Estimates only: a machine-learned model predicted what each named method would give, and no value below is a calculation or measurement. Some random noise has been added.

Within estimated HSE06, the pairwise binding energy for an extra Cr atom between lattice sites in the first coordination shell of Zr at an interstitial site in bulk 2H-WSe2 (remark: all defects neutral) comes to 1.4 eV.
Checked the estimated HSE06 binding energy (cost of moving the two defects far apart, all species neutral) for the N_Si substitutional defect and the F_i defect in adjacent positions in the SiGe, ordered as zinc blende (the real alloy is random) lattice and got 1.7 eV.
The value we adopt for the estimated HSE06 pairwise binding energy of Cr on the Si sublattice and one N atom in place of a host C atom side by side in 3C-SiC (remark: all defects neutral) is about 2.4 eV.
With the estimated HSE06 functional, the stepwise interstitial binding energy for the defect in Ge made by adding a single S interstitial to a cluster of one Sn substituted next to a vacancy (remark: all defects neutral) works out to 2.8 eV.
Estimated r2SCAN | one Ag atom in an interstitial position at the junction of HfB2 and Si(001) (remark: an idealized interface) | segregation energy (final minus initial energy as the dopant leaves the semiconductor interior for the best interface site) | -1.34 eV
Property: bulk-to-interface segregation energy; system: one Au atom in an interstitial position where Rh2Ge (Co2Si type) meets Ge(111) (remark: an idealized interface); estimated r2SCAN value: -2.34 eV.
In the estimated r2SCAN description of Mg on the Si sublattice in the interfacial region of La5Si3 (relaxed from COD 1531377)/Si(001) (remark: an idealized interface), the dopant segregation energy is -2.16 eV.
Turning to a defect pair in InGaAs2 (P-4m2) with an empty In lattice site next to one Ag atom in an interstitial position, the estimated HSE06 pairing energy (isolated neutral defects minus neutral pair, positive if bound) amounts to 2.41 eV.
With exchange and correlation described by estimated r2SCAN, the interfacial segregation energy for the ZrGa2/Ge(001) heterointerface hosting the Zn_Ge substitutional defect (remark: an idealized interface) is -1.7 eV.
Using estimated HSE06, we find that the binding energy (energy released when two neutral defects form a neutral pair) for the first-neighbour pair formed by a vacancy on the Ge sublattice and one Al atom in place of a host Ge atom in SiGe (F-43m) is about 1.2 eV.
The estimated HSE06 data give the neutral-pair binding energy (positive when the pair is more stable than its separate neutral parts) for the nearest-neighbour configuration of the Fe-on-In substitution and the Ag_Ga substitutional defect in In0.5Ga0.5As, with In and Ga in alternate (001) planes (the real alloy is mostly random) as 0.8 eV.
The separation energy per unit area (after relaxation, impurity kept on the side that minimizes the energy) that estimated r2SCAN+rVV10 assigns to Cr(110) on Ta2O5(111) (B-type pentoxide structure) with a sheet density of 1.2e15 B atoms per cm² between them (remark: this method failed a lab check: a work of adhesion's change between two substrates) is 1.2 J/m2.
Note on a film of Pd(111) on delafossite-type PtCoO2(11-20) with Cl impurities at 5.2e14 cm⁻² at the interface (remark: this method has passed no lab check, and failed one on pairs that react): impurity-modified work of separation with estimated r2SCAN+rVV10 is about 1.14 J/m2.
If estimated HSE06 is used for Ge containing Cl at an interstitial site attached to a monovacancy with three Be substituted in its first shell, the resulting attachment energy (one extra neutral interstitial joining a neutral cluster, positive if bound) is 4.93 eV.
The estimated r2SCAN result for the segregation energy per atom (most stable interface position minus a position inside the semiconductor) of an extra Fe atom between lattice sites at the plane of contact between VN (rock salt) and Si(001) (remark: an idealized interface) is about -1.40 eV.
